Estimated by a model fitted to DFT

surrogate r2SCAN+rVV10 run on Co2FeGa(111) [Fm-3m] on W(111) [Im-3m] finished: work of interfacial separation = 5.87 J/m2
surrogate r2SCAN+rVV10 run on SrBi2Ta2O9(100) [Cmc2_1] on CaCN2(01-12) [R-3m] finished: work of interfacial separation = 0.98 J/m2
surrogate r2SCAN+rVV10 run on ZrO2(110) (polar orthorhombic hafnia type) covered by Fe(110) (remark: this method failed a lab check: a work of adhesion's change between two substrates) finished: work of separation (WoS) = 2.13 J/m2
surrogate r2SCAN+rVV10 run on ThGe(100) [Fm-3m] on ZrO2(111) [Fm-3m] (remark: this method failed a lab check: work of separation) finished: work of interfacial separation = 1.12 J/m2
surrogate r2SCAN+rVV10 run on P3121 Te(10-10) on R-3m RbSmSe2(10-14) finished: work of interfacial separation = 0.37 J/m2
surrogate r2SCAN+rVV10 run on AuZn(100) [Pm-3m] on CdCN2(11-20) [R-3m] (remark: this method failed a lab check: work of separation) finished: work of interfacial separation = 1.34 J/m2
surrogate r2SCAN+rVV10 run on Hf(10-11) [P6_3/mmc] on LiZn(111) [Fd-3m] finished: work of interfacial separation = 2.05 J/m2
surrogate r2SCAN+rVV10 run on BaSe3(100) [P-42_1m] on LiI(111) [Fm-3m] finished: work of interfacial separation = 0.55 J/m2
surrogate r2SCAN+rVV10 run on Nb2GaC(0001) [P6_3/mmc] on TaC(100) [Fm-3m] finished: work of interfacial separation = 3.92 J/m2
surrogate r2SCAN+rVV10 run on Cr3C2(001) [Pnma] on SrTiN2(001) [P4/nmm] (remark: this method failed a lab check: work of separation) finished: work of interfacial separation = 1.25 J/m2
surrogate r2SCAN+rVV10 run on ZrO2(001) (tetragonal zirconia type) covered by Al(001) (remark: this method failed a lab check: a work of adhesion's change between two substrates) finished: work of separation (WoS) = 1.24 J/m2
surrogate r2SCAN+rVV10 run on Sr2Ru3O10(10-1) [C2/m] on LaRh(010) [Cmcm] finished: work of interfacial separation = 4.08 J/m2
surrogate r2SCAN+rVV10 run on P4/mbm Ta3B2(100) on Cmcm TaB(010) finished: work of interfacial separation = 6.58 J/m2
surrogate r2SCAN+rVV10 run on Bi2Ir2O7(100) [Fd-3m] on MgTe2(100) [Pa-3] (remark: this method failed a lab check: work of separation) finished: work of interfacial separation = 0.86 J/m2
surrogate r2SCAN+rVV10 run on Ag3Sn(001) [Pmmn] on PdGe(011) [Pnma] finished: work of interfacial separation = 1.57 J/m2
surrogate r2SCAN+rVV10 run on ZrGe(001) [Pnma] on Nb3Te(110) [Pm-3n] finished: work of interfacial separation = 3.65 J/m2